Estimates for ideal, clean interfaces

| Compound | Theory | Remark | Work of separation [J/m2] |
|---|---|---|---|
| Pbcn Mo2C(010) on Pm-3m TbMg(100) | ML-estimated r²SCAN+rVV10 | - | 3.62 |
| tetragonal Cr5B3 (101)/orthorhombic K2PtS2 (011) | ML-estimated r²SCAN+rVV10 | this method failed a lab check: work of separation | 1.35 |